Machine-learning estimates for known or invented materials:

According to ML-HSE, the (120) surface plane of Ga₂CdSe₄ [I4/m] (from the bulk band edges) has a VBM depth below vacuum of 6.66 eV.

According to ML-r²SCAN, the (010) surface plane of InPbCsF₆ [P2₁/c] (from the bulk band edges) has a VBM depth below vacuum of 7.15 eV.

At the ML-r²SCAN level, the (10-11) surface of LaOF [R-3m] (from the bulk band edges) shows a VBM depth below vacuum of 6.28 eV.

According to ML-HSE, the (11-22) surface of BaSnTeO6 [P312] (from the bulk band edges) has a VBM depth below vacuum of 8.20 eV.

According to ML-HSE, the (112) surface plane of LiBSe₂ [I-42d] (from the bulk band edges) has a VBM depth below vacuum of 6.01 eV.

According to ML-HSE, the (01-1) surface plane of VInO₄ [P-1] (from the bulk band edges) has a VBM depth below vacuum of 8.59 eV.

At the ML-HSE level, the (010) surface plane of VBaLiO₄ [Pnma] (from the bulk band edges) shows a VBM depth below vacuum of 7.53 eV.

According to ML-r²SCAN, the (112) surface of BaZnSb2O5 [I-4c2] (from the bulk band edges) has a VBM depth below vacuum of 5.37 eV.

At the ML-HSE level, the (10-11) surface of MnIn2SnO6 [R-3] (from the bulk band edges) shows a VBM depth below vacuum of 6.23 eV.

According to ML-HSE, the (10-10) surface of Ag2UF6 [P-3] (from the bulk band edges) has a VBM depth below vacuum of 6.94 eV.

According to ML-HSE, the (22-1) surface plane of CoAl₂Y₉O₁₈ [Cc] (from the bulk band edges) has a VBM depth below vacuum of 6.56 eV.

At the ML-HSE level, the (021) surface plane of dwornikite (NiSO₄·H₂O) (from the bulk band edges) shows a VBM depth below vacuum of 8.89 eV.

According to ML-HSE, the (10-12) surface plane of NiLi₂P₂S₆ [P312] (from the bulk band edges) has a VBM depth below vacuum of 6.77 eV.

According to ML-HSE, the (100) surface of ZnO [F-43m] (from the bulk band edges) has a VBM depth below vacuum of 6.13 eV.

According to ML-HSE, the (001) surface of Ca2La2NbWO9 [P-1] (from the bulk band edges) has a VBM depth below vacuum of 2.49 eV.

According to ML-r2SCAN+rVV10, the (100) surface plane of GaNa₆Sb₃ [P2₁/m] (from the bulk band edges) has a VBM depth below vacuum of 2.96 eV.

According to ML-HSE, the (101) surface plane of AcSr₃O₄F [I4/mcm] (from the bulk band edges) has a VBM depth below vacuum of 5.05 eV.

At the ML-HSE level, the (0001) surface plane of ScLiSe₂ [R-3m] (from the bulk band edges) shows a VBM depth below vacuum of 4.33 eV.

At the ML-r²SCAN level, the (101) surface plane of VAcO₄ [I4₁/amd] (from the bulk band edges) shows a VBM depth below vacuum of 5.42 eV.

According to ML-HSE, the (114) surface of KMnAs [P4/nmm] (from the bulk band edges) has a VBM depth below vacuum of 3.29 eV.

According to ML-r²SCAN, the (001) surface plane of HgBi₂O₄ [P2₁/c] (from the bulk band edges) has a VBM depth below vacuum of 5.39 eV.

According to ML-HSE, the (110) surface plane of NH₄AsO₂ [P2₁/c] (from the bulk band edges) has a VBM depth below vacuum of 5.81 eV.

According to ML-r²SCAN, the (301) surface plane of VMg₂BiO₆ [Pnma] (from the bulk band edges) has a VBM depth below vacuum of 7.00 eV.

At the ML-HSE level, the (10-1) surface of PbBiVO5 [C2/m] (from the bulk band edges) shows a VBM depth below vacuum of 6.26 eV.

At the ML-r²SCAN level, the (110) surface of FeHf7Zr8O32 [I-42m] (from the bulk band edges) shows a VBM depth below vacuum of 6.40 eV.

At the ML-r2SCAN+rVV10 level, the (100) surface plane of As₂SeS₂ [P2₁/c] (from the bulk band edges) shows a VBM depth below vacuum of 5.62 eV.

At the ML-r2SCAN+rVV10 level, the (111) surface plane of GaMgAgSe₃ [C222₁] (from the bulk band edges) shows a VBM depth below vacuum of 5.86 eV.

At the ML-HSE level, the (011) surface of GaHfF7 [Pmna] (from the bulk band edges) shows a VBM depth below vacuum of 12.06 eV.

According to ML-r²SCAN, the (111) surface plane of PdCs₂F₆ [Fm-3m] (from the bulk band edges) has a VBM depth below vacuum of 7.69 eV.

At the ML-r²SCAN level, the (20-1) surface plane of HfInAuO₅ [C2/m] (from the bulk band edges) shows a VBM depth below vacuum of 7.03 eV.

According to ML-HSE, the (110) surface of Mg2FeSbO6 [Fm-3m] (from the bulk band edges) has a VBM depth below vacuum of 8.03 eV.

According to ML-r²SCAN, the (10-1) surface plane of Ti₂YBO₇ [C2/m] (from the bulk band edges) has a VBM depth below vacuum of 7.37 eV.